Estimates from a network trained on simulations for real and hypothetical materials (not first-principles results).

crystal, functional, remark, work of separation [J/m²]
hafnium monosilicide (111) with a magnesium(0001) overlayer, ML-r2SCAN+rVV10, this method failed a lab check, 1.82
beryllium oxide (101̄0) with a copper(111) overlayer, ML-r2SCAN+rVV10, this method failed a lab check, 0.66
Ti-terminated Ti₂AlC(0001) with a gold(001) overlayer, ML-r2SCAN+rVV10, this method failed a lab check, 4.57
osmium dioxide (101) with a titanium nitride (001) overlayer, ML-r2SCAN+rVV10, this method failed a lab check, 2.65
Si-terminated pentatungsten trisilicide (110) with a lead(111) overlayer, ML-r2SCAN+rVV10, this method failed a lab check, 1.19
α-cristobalite-type silica(001) with a sodium(110) overlayer, ML-r2SCAN+rVV10, this method failed a lab check, 1.71
yttrium orthosilicate (001) with a scandium(0001) overlayer, ML-r2SCAN+rVV10, this method failed a lab check, 1.72
Al3Sc(111) on Al2SiO5(001) (andalusite structure), ML-r2SCAN+rVV10, this method failed a lab check, 1.01
Ga(010) on OsO2(110) (rutile structure), ML-r2SCAN+rVV10, this method failed a lab check, 2.26
Pt(001) on C(110) (diamond structure), ML-r2SCAN+rVV10, this method failed a lab check, 4.66
N-terminated tungsten carbide-type tantalum nitride (0001) with a cerium(001) overlayer, ML-r2SCAN+rVV10, this method failed a lab check, 5.30
Ca-terminated calcium stannate (010) with a gold(001) overlayer, ML-r2SCAN+rVV10, this method failed a lab check, 0.85
sodium fluoride (001) with an osmium(0001) overlayer, ML-r2SCAN+rVV10, this method failed a lab check, 0.42
B-terminated ditantalum boride (001) with an iridium(111) overlayer, ML-r2SCAN+rVV10, this method failed a lab check, 5.40
Au(111) on ZrN(001) (rock salt structure), ML-r2SCAN+rVV10, this method failed a lab check, 2.45
niobium pentoxide (111) with a thallium(0001) overlayer, ML-r2SCAN+rVV10, this method failed a lab check, 0.50
calcium oxide (001) with a rhenium(0001) overlayer, ML-r2SCAN+rVV10, this method failed a lab check, 1.00
zinc blende-type silicon carbide (110) with an iridium(001) overlayer, ML-r2SCAN+rVV10, this method failed a lab check, 4.56
TaN-terminated ditantalum nitride (1̄21̄1) with a gallium(010) overlayer, ML-r2SCAN+rVV10, this method failed a lab check, 2.81
osmium diboride (110) with a ruthenium aluminide (110) overlayer, ML-r2SCAN+rVV10, this method failed a lab check, 4.29
molybdenum dioxide (100) with a molybdenum(110) overlayer, ML-r2SCAN+rVV10, this method failed a lab check, 2.76
niobium pentoxide (100) with a potassium(110) overlayer, ML-r2SCAN+rVV10, this method failed a lab check, 1.08
Ir(001) on Al-ended Ta2AlC(0001) (211 MAX structure), ML-r2SCAN+rVV10, this method failed a lab check, 5.64
yttrium oxide (110) with a cobalt aluminide (110) overlayer, ML-r2SCAN+rVV10, this method failed a lab check, 1.31